Estimates, from a fitted model

# ML-estimated C11 [GPa]; ML-estimated θ_D [K]; ML-estimated enthalpy of formation ΔH_f [eV/at.]; ML-estimated bulk modulus K [GPa]
Na2FeF4 = 99 411 -2.79 59
GdPdPb = 137 198 -0.79 87
Hf2N3 = 421 468 -1.74 241
CuSc4 = 95 327 -0.16 64
Hf0.87Ti0.13Te2 = 78 170 -0.92 30.1
LiTaNbCrO7 = 237 514 -2.78 151
Mn2.43Fe0.47Ca0.1128Sr0.0072Al1.98Si3O12 = 307 727 -2.93 178
Mo3Sb5.79Te1.21 = 178 276 -0.16 112
ErAl7.2Fe0.8Ge4 = 157 370 -0.27 88
Fe0.9Mn0.1 = 206 437 0.00 142
Co5Ge3 = 278 403 -0.20 183
cubic BaF3K (Pm-3m, cubic) = 78 283 -3.66 40.3
Nd2Hf3O9 = 286 450 -3.86 172
Mo3Sb6.5Te0.5 = 184 285 -0.12 112
F2 = 6.3 157 -0.22 4.01
FeGd6 = 66 183 -0.07 41.2
Re3Sb2.94Te4.06 = 108 148 -0.11 42.9
K2Mg5Ge3 = 75 330 -0.35 35.3
La1.8Sr0.2CuO4 = 250 421 -2.91 134
Pt9Pb3Pd = 233 200 -0.23 189
RuAu2 (P6422) = 271 235 0.23 200
Rb2AgBiCl6 = 43.1 164 -1.48 26.8
V0.75Co0.25O = 307 545 -2.15 187
TbNi6O3 = 253 377 -1.14 174